4H-SiC covered by Hf₀.₆Sm₀.₄O₁.₈ by ML-r2SCAN with hybrid band edges (remark: a learned potential made the glass; this method failed a lab check; 4f levels left out) => electron injection barrier 0.5 eV